Surrogate-model predictions

* ZrSiO4 (space group I41/amd), substitutional Cd on the Zr sublattice paired with In at a Si site: surrogate HSE06 (remark: shallow levels aren't counted) +1/0 charge-state transition energy above the VBM 0.29 eV